At the ML-r2SCAN meta-GGA level, CeSb4In6 (I-42m) shows a states at Fermi level of 0.350 per eV per atom. According to ML-r2SCAN meta-GGA, BaTiW29Al4Ge2B32 (Cmmm) has a states at Fermi level of 0.292 per eV per atom.